Within ML-r²SCAN, CsB3Se5 (P21/c, no. 14) is found to have an elastic constant (C33) of 41 GPa.
Within ML-r²SCAN, Sr2Pd2Fe (I4/mmm, no. 139) is found to have an elastic constant (C33) of 81 GPa.
Cu2BaP2 (I4/mmm, no. 139) was studied in ML-r²SCAN, where its elastic constant (C33) equals 91 GPa.
Ti8Te3 (C2/m, no. 12) was studied in ML-r²SCAN, where its elastic constant (C33) equals 192 GPa.
Within ML-r²SCAN, Mn2PdTi (P4/mmm, no. 123) is found to have an elastic constant (C33) of 164 GPa.
Within ML-r²SCAN, Zn2Ga5Al (Immm) is found to have an elastic constant (C33) of 82 GPa.
Within ML-r²SCAN, Ni3FeS4 (P-1, no. 2) is found to have an elastic constant (C33) of 133 GPa.
NbBiO4 (Pnna, no. 52) was studied in ML-r²SCAN, where its elastic constant (C33) equals 144 GPa.
Within ML-r²SCAN, Pt4Ho3Ge4 (Immm, no. 71) is found to have an elastic constant (C33) of 243 GPa.
Within ML-r2SCAN+rVV10, Zn3Sr5As4Se3S11 (P3221, no. 154) is found to have an elastic constant (C33) of 66 GPa.
Within ML-r²SCAN, In7AlBa8Si7Ge (C2/m, no. 12) is found to have an elastic constant (C33) of 67 GPa.
Ti3Bi3Ba10 (P-62m, no. 189) was studied in ML-r2SCAN+rVV10, where its elastic constant (C33) equals 35 GPa.
Zr2US6 (I-4, no. 82) was studied in ML-r2SCAN+rVV10, where its elastic constant (C33) equals 96 GPa.
Within ML-r²SCAN, InCdBa (C2/m, no. 12) is found to have an elastic constant (C33) of 51 GPa.
Sc6Ge2Se (C2/m, no. 12) was studied in ML-r²SCAN, where its elastic constant (C33) equals 138 GPa.
Within ML-r²SCAN, TaGaSr4O8 (Cmmm, no. 65) is found to have an elastic constant (C33) of 242 GPa.
Within ML-r²SCAN, AlPt4Mg (C2/m, no. 12) is found to have an elastic constant (C33) of 291 GPa.
Within ML-r2SCAN+rVV10, PdBi3Ra10O3 (P4/nmm, no. 129) is found to have an elastic constant (C33) of 58 GPa.
Ga5AlTe3Se6 (Pca21, no. 29) was studied in ML-r2SCAN+rVV10, where its elastic constant (C33) equals 64 GPa.
Fe11Ga2Cr9Zr4B10 (P4/mbm, no. 127) was studied in ML-r²SCAN, where its elastic constant (C33) equals 313 GPa.
Au3Pd12V (P4/mmm, no. 123) was studied in ML-r²SCAN, where its elastic constant (C33) equals 219 GPa.
Within ML-r²SCAN, NdYTeO6 (P-31c, no. 163) is found to have an elastic constant (C33) of 169 GPa.
Ga2AuMg8 (Immm, no. 71) was studied in ML-r²SCAN, where its elastic constant (C33) equals 81 GPa.
Within ML-r²SCAN, MgTi2As3Rh2 (P3121) is found to have an elastic constant (C33) of 203 GPa.
Within ML-r2SCAN+U, Ti2SnO6 (P4/mnc) is found to have an elastic constant (C33) of 460 GPa.
Within ML-r2SCAN+rVV10 and r2SCAN, BaCaZnP2 (Cmc21) is found to have an elastic constant (C33) of 69 GPa.
Within ML-r²SCAN, AuSc2Ba3 (R3m, no. 160) is found to have an elastic constant (C33) of 28 GPa.
Within ML-r²SCAN, SnMg5Ca13Ba2 (I-4m2, no. 119) is found to have an elastic constant (C33) of 31 GPa.
Hf4NbZn5 (P4/mmm) was studied in ML-r²SCAN, where its elastic constant (C33) equals 163 GPa.
Ga9Rh2Yb3 (Immm, no. 71) was studied in ML-r²SCAN, where its elastic constant (C33) equals 162 GPa.
Within ML-r²SCAN, Sc4InSiC2 (P-6m2) is found to have an elastic constant (C33) of 188 GPa.
LiScF4 (P31) was studied in ML-r²SCAN, where its elastic constant (C33) equals 129 GPa.